Estimates for ideal, clean interfaces

cubic NiSi$_{2}$(110) deposited on cubic PdSb$_{2}$(110) was studied in estimated r²SCAN+rVV10, where its interface separation energy equals 1.87 J/m2.